A fitted model's guesses for materials that may not exist.

Calculations on an isolated Si solute atom in zirconium (Zr) (No. 194) with ML-r2SCAN yield a solution energy relative to the elemental solute of -1.0 eV.